Learned estimates of DFT results for materials that may not exist (not calculations).

Task: estimate the ML-r2SCAN meta-GGA result for C6H18N2O6P2 [#14].
Answer: effective mass (holes) 13.2 m_e

Task: estimate the ML-r²SCAN+rVV10 result for Zn6TeSe2Cl6O9 [#1].
Answer: effective mass (holes) 7.8 m_e

Q: What does ML-r2SCAN meta-GGA give for BaInH5 [#14]?
A: The effective mass (holes) is 0.95 m_e.

Q: What does ML-r²SCAN+rVV10 give for C8H12Ag2MgN4O2S2 [#14]?
A: The effective mass (holes) is 3.3 m_e.

Q: What does ML-r2SCAN meta-GGA give for AcYSe2F2 [#99]?
A: The effective mass (holes) is 0.78 m_e.

Task: estimate the ML-r2SCAN meta-GGA result for Al2B7C8N3 [P1].
Answer: effective mass (holes) 0.64 m_e

Task: estimate the ML-r2SCAN meta-GGA result for LiHgPdF5 [C2/c].
Answer: effective mass (holes) 3.7 m_e

Task: estimate the ML-r²SCAN+rVV10 result for C6H15Ta3O10As2 [#4].
Answer: effective mass (holes) 8.3 m_e

Task: estimate the ML-HSE06 hybrid DFT result for LaTi4V4O15 [#49].
Answer: effective mass (holes) 7.2 m_e

Q: What does ML-r2SCAN meta-GGA give for Y3Ga10W2N17 [P21/c]?
A: The effective mass (holes) is 2.54 m_e.

Task: estimate the ML-r2SCAN meta-GGA result for TlTaTi2O8 [#62].
Answer: effective mass (holes) 3.3 m_e

Q: What does ML-r²SCAN+U+rVV10 give for NpTaI6 [P-31m]?
A: The effective mass (holes) is 4.0 m_e.

Task: estimate the ML-r²SCAN+rVV10 result for C16H16CaN6O8 [#2].
Answer: effective mass (holes) 14.1 m_e

Q: What does ML-r2SCAN meta-GGA give for Fr2NaIrF6 [#225]?
A: The effective mass (holes) is 20.0 m_e.

Q: What does ML-r2SCAN meta-GGA give for K4Zn2SnSi [#38]?
A: The effective mass (holes) is 1.00 m_e.

Task: estimate the ML-r²SCAN+rVV10 result for SrZnGeSe4 [#40].
Answer: effective mass (holes) 0.88 m_e

Q: What does ML-r²SCAN+rVV10 give for Ba3YInS6 [#167]?
A: The effective mass (holes) is 1.94 m_e.

Task: estimate the ML-r2SCAN meta-GGA result for BaSr3Ge2 [Cm].
Answer: effective mass (holes) 0.71 m_e

Task: estimate the ML-r2SCAN meta-GGA result for Rb2Pt(OH)6 [#148].
Answer: effective mass (holes) 6.9 m_e

Task: estimate the ML-r²SCAN+rVV10 result for C8H6F3NO [#2].
Answer: effective mass (holes) 8.7 m_e

Q: What does ML-r²SCAN+rVV10 give for NaAuBr2Cl2 [C2/c]?
A: The effective mass (holes) is 2.81 m_e.

Q: What does ML-r²SCAN+U give for SrMn2Zn4AsO12 [#19]?
A: The effective mass (holes) is 10.6 m_e.

Q: What does ML-r²SCAN+rVV10 give for Cu2InSbS4 [#36]?
A: The effective mass (holes) is 1.17 m_e.

Q: What does ML-r2SCAN meta-GGA give for Gd(ClO3)3 [#14]?
A: The effective mass (holes) is 11.4 m_e.